{"formula": "CaIr4Si2", "sg": "P42/mnm", "xc": "ML-r²SCAN", "optical reflectivity R at 650 nm [%]": 51}
{"formula": "NaLi2AgO2", "sg": "Ibam", "xc": "ML-r²SCAN", "cohesive energy Ec [eV/atom]": 3.6}
{"formula": "Ru3Cu2Ti", "sg": "P4/mmm", "xc": "ML-r²SCAN", "μ_0M_s [T]": 0.10}
{"formula": "La5GaGe4Bi2", "sg": "P-4m2", "xc": "ML-r2SCAN+rVV10", "ρλ figure of merit along the worst transport axis [×10⁻¹⁶ Ω m²]": 79}